SiNO glass (atomic ratio Si:N:O = 49:46:5, 2.254 g/cm3) by ML-r2SCAN+rVV10 (remark: a learned potential made the glass) => Young's modulus (Y) 138 GPa
tetragonal Pd8In3Al3Sc2Sr4 in P-4m2, no. 115 by ML-r²SCAN => ħω_p 3.49 eV